Surrogate-model predictions

Ti(0001) on top of Ti-terminated Ti₃AlC₂(0001) / ML-estimated r2SCAN+rVV10 (remark: this method has passed no lab check, and failed one on pairs that react) / ideal work of separation: 4.09 J/m2
tetragonal TeO₂(100) with a hexagonal Ni₃N(11-21) overlayer / ML-estimated r2SCAN+rVV10 (remark: this method failed a lab check: work of separation) / ideal work of separation: 1.07 J/m2
rhombohedral NaLuS₂(0001) with a tetragonal Ba₂OTe(001) overlayer / ML-estimated r2SCAN+rVV10 / ideal work of separation: 0.4 J/m2
tetragonal LaCuOS(101) with a B₂₇-TiB(101) overlayer / ML-estimated r2SCAN+rVV10 (remark: this method failed a lab check: work of separation) / ideal work of separation: 2.51 J/m2